ML estimates for possibly hypothetical materials (not calculations):

Formula & Symmetry & System & Method & Remark & Result \\
\hline
rhombohedral Pr$_4$ZrSn$_4$PbO$_{18}$ & R$\bar{3}$, No. 148 & - & ML-r2SCAN & - & high-frequency dielectric constant ε$_∞$ (r2SCAN) 4.57 \\
Si with an amorphous Al$_{0.5}$Si$_{0.5}$O$_{0.7}$N$_{0.7}$ overlayer & - & - & ML-r2SCAN with hybrid band edges & a learned potential made the glass; this method failed a lab check & conduction band offset (barrier for electrons) 1.61 eV \\
amorphous Ge19Al18Te63 & - & - & ML-HSE06 & a learned potential made the glass & predicted band gap (tail states excluded) 1.47 eV \\
trigonal Nb$_2$NS$_2$ & P$\bar{3}$m1, No. 164 & - & ML-r2SCAN+rVV10 & - & plasma frequency ω$_p$ 3.99 eV \\
tetragonal Ba$_2$GeAs$_4$ & I$\bar{4}$2d, No. 122 & - & ML-HSE06 & - & predicted band gap E$_g$ 1.05 eV \\
ML PtS$_2$ supported on ZrSiS & - & - & ML-r2SCAN+rVV10 with HSE06 band edges & this method failed a lab check & n-SBH 0.72 eV \\
Lu2Ir3W6 & Cmmm & (221) surface & ML-r2SCAN & - & γ$_{surf}$ 2.61 J m-2 \\
I4/m Ba2CaWO6(112) on Fm-3m BaS(100), fit 2 & - & - & ML-r2SCAN+rVV10 with HSE06 band edges & - & E$_v$(film) - E$_v$(substrate) -1.50 eV \\
rhombohedral La$_3$V$_2$Sb$_3$O$_{14}$ (11$\bar{2}$0) & R$\bar{3}$m, No. 166 & from the bulk band edges & ML-HSE06 & - & ionisation energy 4.51 eV \\
orthorhombic Na$_2$PtO$_2$(001)/trigonal AgScSe$_2$(10$\bar{1}$2) stack & - & - & ML-r2SCAN+rVV10 with HSE06 band edges & - & E$_v$(film) - E$_v$(substrate) -0.17 eV \\
Co2ScAlSe4 & I-4, No. 82 & - & ML-r2SCAN & - & static dielectric constant κ 10.6 \\
junction between β-Al$_{1.25}$In$_{0.25}$Ga$_{0.5}$O$_3$ and β-(Al$_{0.125}$Ga$_{0.875}$)$_2$O$_3$ (substrate: β-AlIn$_{0.5}$Ga$_{0.5}$O$_3$($\bar{2}$01)) & - & - & an ML model of a dielectric-dependent hybrid + spin-orbit coupling & this method failed a lab check & E$_c$(second layer) - E$_c$(first layer) -0.61 eV \\
Au2Co3Ga & Cmmm & - & ML-r2SCAN & - & formation energy from the elements 0.06 eV per atom \\
cubic LaMg$_2$(111) on hexagonal WC(10$\bar{1}$0) & - & - & ML-r2SCAN+rVV10 & this method failed a lab check & interfacial work of separation 3.39 J m-2 \\
ML MoTe$_2$ supported on Sb(01$\bar{1}$2) & - & - & ML-r2SCAN+rVV10 & - & unrelaxed W$_{sep}$ 0.37 J m-2 \\
amorphous In76Si20Ti4 oxide & - & - & ML-r2SCAN+rVV10 & a learned potential made the glass & formation energy -2.11 eV per atom \\
LuBiO4 & I41/amd & neutral O vacancy, O-rich & ML-HSE06 & - & formation enthalpy 0.69 eV \\
monoclinic AsPAu$_2$O$_8$ & Pc, No. 7 & - & ML-r2SCAN & - & modulus of rigidity (G) 28.5 GPa \\
monoclinic Sr$_2$TaN$_3$ (11$\bar{1}$) & C2/c, No. 15 & - & ML-r2SCAN & - & γ$_{surf}$ 1.06 J m-2 \\
junction between GaPSb (Sb fraction 0.625) and GaAsP (P fraction 0.6875) (substrate: InP(001)) & - & - & ML-HSE06 + spin-orbit coupling & this method failed a lab check & E$_c$(second layer) - E$_c$(first layer) -0.29 eV \\
BaZn(BO3)F & P-6 & As on O's site & ML-HSE06 & further charges may be stable & acceptor ionization energy (1-/0) 3.09 eV \\
orthorhombic Ba$_2$In$_5$P$_5$ & Pnma, No. 62 & $\mathrm{Si_{P}}$ & ML-r2SCAN+rVV10 with HSE06 band edges & further charges may be stable & acceptor ionization energy (1-/0) 0.02 eV \\
stack with a mixed oxide of magnesium (50%) and strontium (50%) between amorphous SiO$_2$ and amorphous HfO$_2$ & - & - & ML-r2SCAN & a learned potential made the glass; this method failed a lab check; the HfO2 is largely crystalline & ΔVt -0.820 V \\
Te2SO7 & Pmn21 & Sb on Te's site & ML-r2SCAN+rVV10 with HSE06 band edges & further charges may be stable & (0/1+) charge transition level above the VBM 1.41 eV \\